Values estimated by a neural network (not first-principles results)

YZn on Si(111), with segregated Zn by ML-r2SCAN with HSE06 band edges (remark: this method failed a lab check) -> hole Schottky barrier 0.81 eV
triclinic CeTiV<sub>2</sub>O<sub>6</sub> [P1, No. 1] by ML-r2SCAN+U -> crystal density 5.45 g/cm3
BaSnSi3O9 [P-6c2], at 300 K by ML-DFT-r2SCAN -> phonon thermal conductivity κ<sub>ph</sub> in grains of size 100 nm 2.45 W m⁻¹ K⁻¹
rhombohedral Mo<sub>5</sub>Al<sub>9</sub> [R-3m, No. 166] by ML-DFT-r2SCAN -> daylight transmission at 10 nm thickness 24.2 %
YAgTe2 [Cm], (20-1) surface, from the bulk band edges by ML-DFT-HSE06 -> EA 3.96 eV
P63/mmc Mg(0001) on R-3m NaLuS2(0001) by ML-r2SCAN+rVV10 with HSE06 band edges (remark: this method failed a lab check) -> hole Schottky barrier 0.62 eV
triclinic Fr<sub>4</sub>Cs<sub>8</sub>K<sub>3</sub>Tc<sub>3</sub>O<sub>18</sub> [P-1, No. 2] by ML-r2SCAN + spin-orbit coupling -> r²SCAN bandgap including SOC 2.03 eV
tetragonal SnTe<sub>2</sub> [I4/mmm, No. 139] by ML-r2SCAN+rVV10 -> resistivity–mean free path product (ρλ) 18.6 ×10⁻¹⁶ Ω m²
rhombohedral CaBaU<sub>2</sub>O<sub>8</sub> [R-3m, No. 166] by ML-DFT-r2SCAN -> volume per atom 14.5 A^3/atom
Ca12Zn3Cu5Au [Immm] by ML-DFT-r2SCAN -> R(650 nm) 71.3 %
monoclinic Sr<sub>2</sub>ThRuO<sub>6</sub> [P2<sub>1</sub>/c, No. 14], for T = 300 K by ML-DFT-r2SCAN -> 90% thermal conductivity accumulation frequency 165 cm-1
rhombohedral Y<sub>4</sub>CoRh<sub>2</sub>Pt [R-3m, No. 166] by ML-DFT-r2SCAN -> minimum unscreened plasma frequency 3.51 eV
CuCrMoO6 [P42nm] by ML-r2SCAN+U shifted to the HSE06 gap -> static refractive index n(0) 3.26
orthorhombic CaPdSc<sub>4</sub> [Cmcm, No. 63], (1 1 2) surface by ML-DFT-r2SCAN -> mean of the two principal surface stresses (tension positive) 0.57 N/m
orthorhombic NbI<sub>2</sub>H<sub>2</sub> [Immm, No. 71] by ML-r2SCAN+rVV10 shifted to the HSE06 gap -> static refractive index n(0) 2.54
monoclinic Sr<sub>2</sub>Mg(BO<sub>3</sub>)<sub>2</sub> [C2/m, No. 12] by ML-DFT-r2SCAN -> electron polaron binding energy E<sub>p</sub> 193 meV